HfPt9Sn2 in P4/mmm by ML-r²SCAN => σ_abs/V for a small spherical nanoparticle in water at λ = 700–1350 nm 2.4 μm²/μm³
FeIr3Mg4Zn8 in P2/m by ML-r²SCAN => σ_abs/V for a small spherical nanoparticle in water at λ = 700–1350 nm 4.5 μm²/μm³
Al3CaRh4Sr2 in P-4m2 by ML-r²SCAN => σ_abs/V for a small spherical nanoparticle in water at λ = 700–1350 nm 6.0 μm²/μm³
Ag6Fe12In4LaZr3 in P3m1 by ML-r²SCAN => σ_abs/V for a small spherical nanoparticle in water at λ = 700–1350 nm 5.1 μm²/μm³